Task: estimate the ML-r2SCAN result for Mg8Zn2Ga2Rh (Fmm2).
Answer: plasma frequency 4.74 eV

Q: What does ML-HSE06 give for K2NaInF6 (Fm-3m)?
A: The estimated band gap is 7.69 eV.

Q: What does ML-r2SCAN give for Sn as a dilute alloying solute in face-centered cubic Au?
A: The heat of solution from its element is 0.10 eV.

Q: What does ML-r2SCAN give for the a-SiO$_{2}$/a-HfO$_{2}$ interface with ThO_x interlayer (Th dose 3.6×10¹⁴ cm⁻²) (remark: a learned potential made the glass; this method failed a lab check; the HfO2 is largely crystalline)?
A: The threshold shift is -0.413 V.

Q: What does ML-r2SCAN give for GdKNaS$_{4}$Sc (P2/m, No. 10) (remark: without LO-TO splitting)?
A: The top optical phonon is 317 cm⁻¹.

Task: estimate the ML-r2SCAN+rVV10 result for Cs$_{4}$O$_{12}$Zr$_{5}$ (R$\bar{3}$m, No. 166).
Answer: hole mass 3.7 m_e

Q: What does ML-r2SCAN give for crystalline HfWN$_{2}$/Al$_{2}$O$_{3}$, with 7 O/nm² at the interface (remark: a learned potential made the glass)?
A: The unrelaxed work of separation is 3.92 J/m².

Task: estimate the ML-r2SCAN result for Ba$_{2}$Cu$_{6}$Pt$_{7}$ (I4/mmm, No. 139).
Answer: plasma frequency 3.24 eV

Task: estimate the ML-HSE06 result for RbSb(CO3)2 (C2/c).
Answer: electronic permittivity 2.74

Q: What does ML-r2SCAN+rVV10 give for CuLaSTe (R$\bar{3}$m, No. 166)?
A: The bulk modulus is 60 GPa.

Task: estimate the ML-r2SCAN+rVV10 result for AuLiMg$_{3}$Pd$_{3}$Sb$_{2}$ (Imm2, No. 44).
Answer: estimated band gap 0.00 eV

Q: What does ML-HSE06 give for Ce$_{3}$K$_{3}$MgS$_{8}$ (R$\bar{3}$m, No. 166)?
A: The estimated band gap is 0.04 eV.

Q: What does ML-r2SCAN give for the (21$\bar{3}$1) face of La$_{11}$N$_{9}$ZnZr$_{2}$ (R$\bar{3}$m, No. 166)?
A: The work function is 2.44 eV.

Q: What does ML-r2SCAN+rVV10 with HSE06 band edges give for the MgTiO$_{3}$(10$\bar{1}$4)–Ni(001) interface?
A: The electron barrier is 1.23 eV.

Task: estimate the ML-r2SCAN result for Ca4Se3S (R3m) (at 300 K).
Answer: isotopically pure lattice thermal conductivity 4.5 W/(m K)

Q: What does ML-r2SCAN+rVV10 give for SrWO$_{4}$(101) covered by BiO$_{2}$(111) (remark: this method failed a lab check)?
A: The work of separation is 0.88 J/m².

Task: estimate the ML-r2SCAN with hybrid band edges result for amorphous Zr0.6Si0.4O1.45N0.36 on InP (remark: a learned potential made the glass; this method failed a lab check).
Answer: electron barrier 2.31 eV

Q: What does an ML model of a dielectric-dependent hybrid + SOC give for β-Al$_{1.5}$In$_{0.25}$Ga$_{0.25}$O$_{3}$/β-Al$_{0.75}$In$_{0.25}$GaO$_{3}$ on β-Ga$_{2}$O$_{3}$($\bar{2}$01) (remark: this method failed a lab check)?
A: The electron barrier from the first layer into the second is -0.48 eV.

Q: What does ML-r2SCAN give for Ni$_{4}$Pt$_{3}$ (R$\bar{3}$m, No. 166)?
A: The energy of formation is -0.07 eV per atom.

Task: estimate the ML-r2SCAN result for CoCu$_{11}$Ni$_{4}$ (P4/mmm, No. 123).
Answer: estimated band gap 0.00 eV

Q: What does ML-r2SCAN with HSE06 band edges give for Tb-site Ti in tetragonal O$_{4}$PTb (remark: further charges may be stable; 4f levels left out)?
A: The transition level above valence band (0/-1) is 5.81 eV.

Task: estimate the ML-r2SCAN result for Ru$_{3}$Ti/SiO$_{2}$ (remark: a learned potential made the glass).
Answer: unrelaxed work of separation 1.49 J/m²

Q: What does ML-r2SCAN+rVV10 give for Bi$_{2}$Sb$_{3}$ScSiTe$_{10}$ (P$\bar{3}$, No. 147)?
A: The mean electron mass is 0.46 electron masses.

Q: What does ML-r2SCAN+rVV10 give for C$_{10}$H$_{6}$F$_{4}$O$_{4}$ (P1, No. 1)?
A: The mean electron mass is 4.7 electron masses.